Approximate values from a learned model for real and hypothetical materials (not first-principles results):

We ran an ML model of a dielectric-dependent hybrid with spin–orbit coupling on AgNbO3/KTa0.25Nb0.75O3 on PbZr0.25Sn0.75O3(001) (remark: this method failed a lab check) and found that its valence-band edge of the first layer above that of the second layer is 0.5 eV.
We ran an ML model of a dielectric-dependent hybrid with spin–orbit coupling on the silver niobate/Ba₀.₅Pb₀.₅SnO₃ heterojunction, (001) orientation, at the in-plane lattice constant of SrTiO₃ (remark: this method failed a lab check) and found that its valence-band edge of the first layer above that of the second layer is 0.6 eV.
We ran an ML model of a dielectric-dependent hybrid with spin–orbit coupling on the lanthanum scandate/K₀.₅Na₀.₅Ta₀.₅Nb₀.₅O₃ heterojunction, (001) orientation, at the in-plane lattice constant of K₀.₅Ag₀.₅NbO₃ (remark: this method failed a lab check) and found that its valence-band edge of the first layer above that of the second layer is 0.0 eV.
When the β-(Al₀.₁₂₅Ga₀.₈₇₅)₂O₃/β-Al₀.₇₅In₀.₅Ga₀.₇₅O₃ heterojunction, (010) orientation, at the in-plane lattice constant of β-Al₀.₅Ga₁.₅O₃ is calculated with an ML model of a dielectric-dependent hybrid with spin–orbit coupling (remark: this method failed a lab check), the valence-band edge of the first layer above that of the second layer is -0.1 eV.
We ran an ML model of a dielectric-dependent hybrid with spin–orbit coupling on the lanthanum scandate/Ca₀.₅Pb₀.₅HfO₃ heterojunction, (001) orientation, at the in-plane lattice constant of BaHf₀.₅Sn₀.₅O₃ (remark: this method failed a lab check) and found that its valence-band edge of the first layer above that of the second layer is -0.9 eV.
When the strontium germanate/sodium antimonate heterojunction, (001) orientation, at the in-plane lattice constant of LaAl₀.₅Ga₀.₅O₃ is calculated with an ML model of a dielectric-dependent hybrid with spin–orbit coupling (remark: this method failed a lab check), the valence-band edge of the first layer above that of the second layer is 1.0 eV.
We ran an ML model of a dielectric-dependent hybrid with spin–orbit coupling on the barium stannate/KNb₀.₅Sb₀.₅O₃ heterojunction, (001) orientation, at the in-plane lattice constant of KTaO₃ (remark: this method failed a lab check) and found that its valence-band edge of the first layer above that of the second layer is -0.1 eV.
We ran an ML model of a dielectric-dependent hybrid with spin–orbit coupling on K0.5Ag0.5Nb0.75Sb0.25O3/YSc0.5In0.5O3 on K0.5Ag0.5Nb0.75Sb0.25O3(001) (remark: this method failed a lab check) and found that its valence-band edge of the first layer above that of the second layer is 0.2 eV.
We ran an ML model of a dielectric-dependent hybrid with spin–orbit coupling on the PbZr₀.₇₅Ti₀.₂₅O₃/Sr₀.₅Pb₀.₅Zr₀.₇₅Ti₀.₂₅O₃ heterojunction, (001) orientation, at the in-plane lattice constant of LaInO₃ (remark: this method failed a lab check) and found that its valence-band edge of the first layer above that of the second layer is 0.0 eV.
We ran an ML model of a dielectric-dependent hybrid with spin–orbit coupling on the strontium stannate/K₀.₅Ag₀.₅TaO₃ heterojunction, (001) orientation, at the in-plane lattice constant of KNbO₃ (remark: this method failed a lab check) and found that its valence-band edge of the first layer above that of the second layer is -0.8 eV.
When the barium zirconate/SrHf₀.₂₅Sn₀.₇₅O₃ heterojunction, (001) orientation, at the in-plane lattice constant of Sr₀.₅Pb₀.₅Zr₀.₇₅Sn₀.₂₅O₃ is calculated with an ML model of a dielectric-dependent hybrid with spin–orbit coupling (remark: this method failed a lab check), the valence-band edge of the first layer above that of the second layer is 0.2 eV.
We ran an ML model of a dielectric-dependent hybrid with spin–orbit coupling on the β-Ga₂O₃/β-(Al₀.₇₅Ga₀.₂₅)₂O₃ heterojunction, (010) orientation, at the in-plane lattice constant of β-Ga₂O₃ (remark: this method failed a lab check) and found that its valence-band edge of the first layer above that of the second layer is 0.1 eV.
We ran an ML model of a dielectric-dependent hybrid with spin–orbit coupling on the strontium hafnate/Sr₀.₅Ca₀.₅HfO₃ heterojunction, (001) orientation, at the in-plane lattice constant of KTaO₃ (remark: this method failed a lab check) and found that its valence-band edge of the first layer above that of the second layer is 0.0 eV.
When PbSnO3/K0.5Ag0.5NbO3 on CaZrO3(001) is calculated with an ML model of a dielectric-dependent hybrid with spin–orbit coupling (remark: this method failed a lab check), the valence-band edge of the first layer above that of the second layer is 0.1 eV.
We ran an ML model of a dielectric-dependent hybrid with spin–orbit coupling on Ba0.5Sr0.5HfO3/K0.5Na0.5SbO3 on Y0.5Bi0.5Sc0.25Lu0.75O3(001) (remark: this method failed a lab check) and found that its valence-band edge of the first layer above that of the second layer is 0.0 eV.
When β-In0.25Ga1.75O3/β-Al1.5Ga0.5O3 on β-Ga2O3(010) is calculated with an ML model of a dielectric-dependent hybrid with spin–orbit coupling (remark: this method failed a lab check), the valence-band edge of the first layer above that of the second layer is 0.1 eV.
We ran an ML model of a dielectric-dependent hybrid with spin–orbit coupling on the sodium antimonate/KTa₀.₅Nb₀.₅O₃ heterojunction, (001) orientation, at the in-plane lattice constant of K₀.₅Ag₀.₅TaO₃ (remark: this method failed a lab check) and found that its valence-band edge of the first layer above that of the second layer is -0.5 eV.
We ran an ML model of a dielectric-dependent hybrid with spin–orbit coupling on β-Al1.25Ga0.75O3/β-Al1.25In0.25Ga0.5O3 on β-Al1.5Ga0.5O3(−201) (remark: this method failed a lab check) and found that its valence-band edge of the first layer above that of the second layer is -0.3 eV.
When the lanthanum scandate/lead titanate heterojunction, (001) orientation, at the in-plane lattice constant of SrZr₀.₇₅Sn₀.₂₅O₃ is calculated with an ML model of a dielectric-dependent hybrid with spin–orbit coupling (remark: this method failed a lab check), the valence-band edge of the first layer above that of the second layer is -1.1 eV.
When the KTa₀.₂₅Sb₀.₇₅O₃/La₀.₅Bi₀.₅ScO₃ heterojunction, (001) orientation, at the in-plane lattice constant of BaSn₀.₇₅Ge₀.₂₅O₃ is calculated with an ML model of a dielectric-dependent hybrid with spin–orbit coupling (remark: this method failed a lab check), the valence-band edge of the first layer above that of the second layer is -1.2 eV.
When the K₀.₅Ag₀.₅SbO₃/lanthanum yttrium oxide heterojunction, (001) orientation, at the in-plane lattice constant of NaNbO₃ is calculated with an ML model of a dielectric-dependent hybrid with spin–orbit coupling (remark: this method failed a lab check), the valence-band edge of the first layer above that of the second layer is 0.4 eV.
When the β-Ga₂O₃/β-(Al₀.₆₂₅Ga₀.₃₇₅)₂O₃ heterojunction, (2̄01) orientation, at the in-plane lattice constant of β-Ga₂O₃ is calculated with an ML model of a dielectric-dependent hybrid with spin–orbit coupling (remark: this method failed a lab check), the valence-band edge of the first layer above that of the second layer is 0.3 eV.
We ran an ML model of a dielectric-dependent hybrid with spin–orbit coupling on the BiAl₀.₇₅Lu₀.₂₅O₃/lanthanum scandate heterojunction, (001) orientation, at the in-plane lattice constant of BaHf₀.₂₅Ti₀.₇₅O₃ (remark: this method failed a lab check) and found that its valence-band edge of the first layer above that of the second layer is 0.5 eV.
When the β-Al₀.₂₅In₀.₂₅Ga₁.₅O₃/β-(Al₀.₇₅Ga₀.₂₅)₂O₃ heterojunction, (010) orientation, at the in-plane lattice constant of β-Ga₂O₃ is calculated with an ML model of a dielectric-dependent hybrid with spin–orbit coupling (remark: this method failed a lab check), the valence-band edge of the first layer above that of the second layer is 0.1 eV.
When the Sr₀.₅Pb₀.₅HfO₃/PbZr₀.₇₅Hf₀.₂₅O₃ heterojunction, (001) orientation, at the in-plane lattice constant of KTaO₃ is calculated with an ML model of a dielectric-dependent hybrid with spin–orbit coupling (remark: this method failed a lab check), the valence-band edge of the first layer above that of the second layer is 0.1 eV.
When KNbO3/BaSnO3 on KTaO3(001) is calculated with an ML model of a dielectric-dependent hybrid with spin–orbit coupling (remark: this method failed a lab check), the valence-band edge of the first layer above that of the second layer is 0.5 eV.
We ran an ML model of a dielectric-dependent hybrid with spin–orbit coupling on the PbHf₀.₇₅Ti₀.₂₅O₃/potassium niobate heterojunction, (001) orientation, at the in-plane lattice constant of PrScO₃ (remark: this method failed a lab check) and found that its valence-band edge of the first layer above that of the second layer is 0.7 eV.
We ran an ML model of a dielectric-dependent hybrid with spin–orbit coupling on the La₀.₅Y₀.₅InO₃/lead metastannate heterojunction, (001) orientation, at the in-plane lattice constant of Ba₀.₅Pb₀.₅SnO₃ (remark: this method failed a lab check) and found that its valence-band edge of the first layer above that of the second layer is -0.5 eV.
When the yttrium scandate/silver tantalate heterojunction, (001) orientation, at the in-plane lattice constant of AgTaO₃ is calculated with an ML model of a dielectric-dependent hybrid with spin–orbit coupling (remark: this method failed a lab check), the valence-band edge of the first layer above that of the second layer is -0.7 eV.
When KNb0.25Sb0.75O3/SrSnO3 on YScO3(001) is calculated with an ML model of a dielectric-dependent hybrid with spin–orbit coupling (remark: this method failed a lab check), the valence-band edge of the first layer above that of the second layer is 0.1 eV.
When the SrZr₀.₇₅Sn₀.₂₅O₃/Ba₀.₅Sr₀.₅HfO₃ heterojunction, (001) orientation, at the in-plane lattice constant of SrZrO₃ is calculated with an ML model of a dielectric-dependent hybrid with spin–orbit coupling (remark: this method failed a lab check), the valence-band edge of the first layer above that of the second layer is -0.1 eV.
When the β-AlIn₀.₂₅Ga₀.₇₅O₃/β-Al₀.₇₅In₀.₅Ga₀.₇₅O₃ heterojunction, (001) orientation, at the in-plane lattice constant of β-Al₀.₅Ga₁.₅O₃ is calculated with an ML model of a dielectric-dependent hybrid with spin–orbit coupling (remark: this method failed a lab check), the valence-band edge of the first layer above that of the second layer is -0.3 eV.